Surrogate-model predictions for real and hypothetical materials (not first-principles results)

With ML-r2SCAN, we obtain for TaLa5Se5 (Cm) an estimated band gap of 0.00 eV.
With ML-r2SCAN+rVV10, we obtain for amorphous 51ZrO2·44MgO·5BaO (remark: a learned potential made the glass) a Young's modulus of 125 GPa.
With ML-r2SCAN+rVV10, we obtain for C9H12BrN3O4Te (P-1) a hole mass of 6.2 m_e.
With ML-r2SCAN, we obtain for amorphous Al2O3 covered by Ir3W, with 2 O/nm² at the interface (remark: a learned potential made the glass) a unrelaxed work of separation of 1.93 J/m².
Calculations on CdCa2O3 (P-3m1) with ML-HSE06 yield an electronic permittivity of 3.79.
Calculations on the CoSi2(111)/monolayer SnS2 contact with ML-r2SCAN+rVV10 yield a unrelaxed work of separation of 0.90 J/m².
Calculations on IrNi2 (P-1) with ML-r2SCAN yield a shear modulus of 112 GPa.
Calculations on RuMg2Na2H8 (Pbam) with ML-r2SCAN yield a static dielectric constant of 10.0.